ML-r2SCAN predicts that Y₂Os₃O₉ (0001) (R3̄) has an IP of 4.24 eV. ML-r2SCAN gives BiCs₂F₅ (101) (Pnma) an IP of 5.95 eV. ML-r²SCAN+rVV10 predicts that the (010) surface of GaP5 (Cmc21) has an IP of 5.12 eV. ML-r²SCAN+U+rVV10 predicts that WAgO₄ (021) (P1̄) has an IP of 7.30 eV. ML-r²SCAN+rVV10 predicts that Pb₃TeSe₂ (112̄0) (P3̄m1) has an IP of 4.73 eV. ML-r2SCAN predicts that nickel orthoborate kotoite (101) has an IP of 5.61 eV. ML-r2SCAN gives SnBeLi₂S₄ (010) (Pmn2₁) an IP of 6.16 eV. ML-r2SCAN gives HfTh₂Ca₃P₆ (311̄) (C2/m) an IP of 4.18 eV.